Estimated by a model fitted to DFT

| Crystal | Method | Remark | Result |
|---|---|---|---|
| P63/mmc Co(10-10) on Pnnm CuSe2(001) | surrogate r²SCAN+rVV10 | - | interface separation energy 2.62 J/m² |
| trigonal La₂O₃(0001) with a cubic Al(110) overlayer | surrogate r²SCAN+rVV10 | this method failed a lab check: work of separation | interface separation energy 1.06 J/m² |
| orthorhombic CaBr₂(110) with a tetragonal Rb₂HgO₂(101) overlayer | surrogate r²SCAN+rVV10 | - | interface separation energy 0.21 J/m² |
| cubic KF(100) with a tetragonal Gd₂BiO₂(103) overlayer | surrogate r²SCAN+rVV10 | this method failed a lab check: work of separation | interface separation energy 0.56 J/m² |
| cubic Si(110) with a cubic ScPt₃(110) overlayer | surrogate r²SCAN+rVV10 | this method failed a lab check: work of separation | interface separation energy 4.25 J/m² |
| orthorhombic SiS₂(110) with a tetragonal ZrAl₃(001) overlayer | surrogate r²SCAN+rVV10 | this method failed a lab check: work of separation | interface separation energy 0.6 J/m² |
| orthorhombic Pd₂B(110) with a rhombohedral PtCoO₂(01-12) overlayer | surrogate r²SCAN+rVV10 | - | interface separation energy 1.61 J/m² |
| rhombohedral KPrS₂(10-14) with a hexagonal Ti₂AlC(0001) overlayer | surrogate r²SCAN+rVV10 | this method failed a lab check: work of separation | interface separation energy 1.54 J/m² |
| monoclinic TaSb₂(001) with an orthorhombic Pd₇Se₄(010) overlayer | surrogate r²SCAN+rVV10 | - | interface separation energy 2.97 J/m² |
| cubic SrS(100) with an orthorhombic BiInO₃(110) overlayer | surrogate r²SCAN+rVV10 | - | interface separation energy 0.82 J/m² |
| F-43m TmNiSb(110) on P21/c As2Se3(010) | surrogate r²SCAN+rVV10 | - | interface separation energy 1.29 J/m² |
| rhombohedral PtTe(0001) with a tetragonal Fe₂B(001) overlayer | surrogate r²SCAN+rVV10 | - | interface separation energy 1.95 J/m² |
| Pm-3m ThRh3(111) on Cmcm ZrSi(001) | surrogate r²SCAN+rVV10 | - | interface separation energy 3.74 J/m² |
| tetragonal Zr₂Si(101) with a cubic ZrRu(100) overlayer | surrogate r²SCAN+rVV10 | - | interface separation energy 4.72 J/m² |
| Cmcm TiSi2(001) on I4/mmm Pt2Si(101) | surrogate r²SCAN+rVV10 | - | interface separation energy 2.89 J/m² |
| TiO₂(101) [I4₁/amd] with an orthorhombic Cu₃Sn(100) overlayer | surrogate r²SCAN+rVV10 | this method failed a lab check: work of separation | interface separation energy 0.47 J/m² |
| trigonal La₂O₃(0001) with a tetragonal ZnGeP₂(110) overlayer | surrogate r²SCAN+rVV10 | - | interface separation energy 0.83 J/m² |
| monoclinic Ca₃WO₆(001) with a tetragonal AlInP₂(001) [zincblende (100)] overlayer | surrogate r²SCAN+rVV10 | - | interface separation energy 1.41 J/m² |
| cubic RuSi(110) with a hexagonal NbAu₂(10-11) overlayer | surrogate r²SCAN+rVV10 | this method failed a lab check: work of separation | interface separation energy 3.42 J/m² |
| hexagonal Sc₂O₂S(0001) with a rhombohedral MoS₂(0001) overlayer | surrogate r²SCAN+rVV10 | - | interface separation energy 0.3 J/m² |
| I4/m Nb5Te4(110) on P4/nmm ZrS(001) | surrogate r²SCAN+rVV10 | - | interface separation energy 0.52 J/m² |
| cubic CsBr(110) with a cubic Pb(111) overlayer | surrogate r²SCAN+rVV10 | this method failed a lab check: work of separation | interface separation energy 0.28 J/m² |
| cubic Pt(100) with a monoclinic Cu₆Sn₅(100) overlayer | surrogate r²SCAN+rVV10 | - | interface separation energy 3.64 J/m² |
| CuPd(110) coating on Ga₂O₃(0001) (corundum type) | surrogate r²SCAN+rVV10 | this method failed a lab check: a work of adhesion's change between two substrates | work of interfacial separation per unit area 1.52 J/m² |